Approximate values from a learned model for possibly hypothetical materials (not calculations)

With ML-HSE06, we obtain for lithium iron(III) oxide (R-3m) a clamped-ion dielectric permittivity ε(∞) of 4.57. With ML-HSE06, we obtain for Sr2PtHfO6 (P2_1/c) a clamped-ion dielectric permittivity ε(∞) of 4.69. With ML-r²SCAN and r²SCAN+rVV10, we obtain for Al4Sb3As (P-43m) a clamped-ion dielectric permittivity ε(∞) of 9.9. With ML-HSE06, we obtain for KGa2TaO6 (I41/a) a clamped-ion dielectric permittivity ε(∞) of 3.08.